Estimates from a network trained on simulations for known or invented materials.

We ran ML-r2SCANh on CaNbO₂N (calcium niobium oxynitride) (space group P3₁, trigonal) and found that its total (electronic + ionic) dielectric constant is 35.3.
We ran ML-r2SCAN with HSE06's shift on amorphous Si72Sr15K13 oxynitride with 41% N (remark: a learned potential made the glass; this method failed a lab check) and found that its predicted optical gap E_opt from Tauc extrapolation is 4.96 eV.
We ran ML-r2SCAN on NaMg(SeO₄)F·2H₂O (space group P2₁/m, monoclinic) and found that its ε∞ is 2.35.
When a neutral S vacancy in LiCuUS₃ (space group Cmcm, orthorhombic) (under sulfur-rich conditions) is calculated with ML-r2SCAN, the formation energy E_f is 3.57 eV.
When the interchange of one Co atom and one Y atom in CoYSi₄ (space group P4/mmm, tetragonal) (charge: 0) is calculated with ML-r2SCAN, the formation energy of a close antisite pair is 5.10 eV.
When Gd₂Ni₃Si (space group R3̄m, rhombohedral) is calculated with ML-r2SCAN+rVV10, the E_form is -0.55 eV atom⁻¹.
We ran ML-r2SCAN+rVV10 with HSE06 band edges on R3m BaTiO3(11-20) on I-42d CuGaS2(110) and found that its valence band lineup (BaTiO₃ measured from CuGaS₂) is -2.77 eV.
We ran ML-r2SCAN on CoPtSi₄ (space group P4/mmm, tetragonal) and found that its plasma frequency ωp is 5.29 eV.
We ran ML-r2SCAN+rVV10 on a neutral Ag vacancy in Na₂AgSc₃S₆ (space group P3̄1m, trigonal) (under silver-rich conditions) and found that its formation energy E_f is 0.68 eV.
We ran ML-r2SCAN+rVV10 on the Os(0001)–Co-terminated CoSi(111) interface (remark: this method failed a lab check) and found that its interfacial work of separation is 4.23 J/m².
When Sr8Cu3In4Ta5 (space group F-43m) is calculated with ML-r2SCAN, the E_form is -0.01 eV atom⁻¹.
We ran ML-r2SCAN+U on the (100) surface of Ba2CoO4 (space group Pnma) (from the bulk band edges) and found that its valence band maximum below the vacuum level is 4.15 eV.
When a neutral Sc vacancy in Y₂Sc₅Ni₃ (space group Cmc2₁, orthorhombic) (under scandium-rich conditions) is calculated with ML-r2SCAN, the formation energy E_f is 1.87 eV.
When the Mn₃GeC(111) surface (space group Pm3̄m, cubic) is calculated with ML-r2SCAN, the WF is 4.70 eV.
When 2L-BaSb₂F₁₂ is calculated with ML-r2SCAN+rVV10 (remark: this method failed a lab check), the work of adhesion is 0.284 J/m².
When Y2Ti3Al7Pd15Ru (space group I4/mmm) is calculated with ML-r2SCAN, the electrical resistivity at 300 K is 36.0 uOhm cm.